Approximate values from a learned model for materials that may not exist.

Calculations on GaSb/InP0.6875Sb0.3125 on InAs(001) with ML-HSE06+SOC (remark: this method failed a lab check) yield a valence band step from InP₀.₆₈₇₅Sb₀.₃₁₂₅ to GaSb of 0.46 eV.
Calculations on an InP₁₋ₓSbₓ (x = 0.3125)/ZnₓMg₁₋ₓTe (x = 0.6875) heterostructure, pseudomorphic on GaP(110) with ML-HSE06+SOC (remark: this method failed a lab check) yield a valence band step from Zn₀.₆₈₇₅Mg₀.₃₁₂₅Te to InP₀.₆₈₇₅Sb₀.₃₁₂₅ of 0.50 eV.
With ML-HSE06+SOC, we obtain for MgS0.4375Se0.5625/In0.875Al0.125As0.1875P0.8125 on InP(001) (remark: this method failed a lab check) a valence band step from In₀.₈₇₅Al₀.₁₂₅As₀.₁₈₇₅P₀.₈₁₂₅ to MgS₀.₄₃₇₅Se₀.₅₆₂₅ of -1.55 eV.
Calculations on an InₓGa₁₋ₓAs (x = 0.125)/GaAs₁₋ₓPₓ (x = 0.4375) heterostructure, pseudomorphic on InP(001) with ML-HSE06+SOC (remark: this method failed a lab check) yield a valence band step from GaAs₀.₅₆₂₅P₀.₄₃₇₅ to In₀.₁₂₅Ga₀.₈₇₅As of 0.04 eV.
Calculations on In0.9375Ga0.0625As/AlAs0.1875Sb0.8125 on In0.125Al0.875Sb(001) with ML-HSE06+SOC (remark: this method failed a lab check) yield a valence band step from AlAs₀.₁₈₇₅Sb₀.₈₁₂₅ to In₀.₉₃₇₅Ga₀.₀₆₂₅As of -0.05 eV.
Calculations on Al0.125Ga0.875As0.5Sb0.5/In0.4375Al0.5625As on GaSb(001) with ML-HSE06+SOC (remark: this method failed a lab check) yield a valence band step from In₀.₄₃₇₅Al₀.₅₆₂₅As to Al₀.₁₂₅Ga₀.₈₇₅As₀.₅Sb₀.₅ of 0.53 eV.
With ML-HSE06+SOC, we obtain for an In₀.₁₂₅Al₀.₆₂₅Ga₀.₂₅N/InₓAl₁₋ₓN (x = 0.25) heterostructure, pseudomorphic on GaN(0001) (remark: this method failed a lab check) a valence band step from In₀.₂₅Al₀.₇₅N to In₀.₁₂₅Al₀.₆₂₅Ga₀.₂₅N of -0.12 eV.
With ML-HSE06+SOC, we obtain for an In₀.₂₅Al₀.₃₇₅Ga₀.₃₇₅N/InₓAl₁₋ₓN (x = 0.1875) heterostructure, pseudomorphic on GaN(0001) (remark: this method failed a lab check) a valence band step from In₀.₁₈₇₅Al₀.₈₁₂₅N to In₀.₂₅Al₀.₃₇₅Ga₀.₃₇₅N of 0.30 eV.